Surrogate-model predictions for known or invented materials (not simulated directly).

With ML-r2SCAN meta-GGA, we obtain for Gd2Pd2In [P4/mbm] an estimated band gap of 0.0 eV.

With ML-r2SCAN meta-GGA, we obtain for Mg3Sn2B4Pd3 [Cmm2] an estimated band gap of 0.0 eV.

Calculations on AlMg8Hf3 [P3m1] with ML-r2SCAN meta-GGA yield an estimated band gap of 0.0 eV.

Calculations on SrPtOS [Cmcm] with ML-r²SCAN+rVV10 yield an estimated band gap of 0.8 eV.

Calculations on AlGa2ScO6 [P1] with ML-r²SCAN+U yield an estimated band gap of 4.3 eV.

With ML-r2SCAN meta-GGA, we obtain for K2Tl2IrO6 [C2/m] an estimated band gap of 0.0 eV.

With ML-r2SCAN meta-GGA, we obtain for MnPdPtAl [F-43m] an estimated band gap of 0.0 eV.

With ML-r2SCAN meta-GGA, we obtain for RhCaBa2 [Immm] an estimated band gap of 0.0 eV.

With ML-r2SCAN meta-GGA, we obtain for TlTi3N2 [P63/mmc] an estimated band gap of 0.0 eV.

With ML-r2SCAN meta-GGA, we obtain for In3CuCa6 [P2_1/m] an estimated band gap of 0.0 eV.

With ML-r2SCAN meta-GGA, we obtain for Cd3Rb2O4 [C2/c] an estimated band gap of 1.0 eV.

With ML-r²SCAN+rVV10, we obtain for YAgSe2 [P3m1] an estimated band gap of 1.9 eV.